According to ML-HSE06, LaRe₃O₁₂ (space group P6₃/m, no. 176) has a refractive index (RI) of 1.70.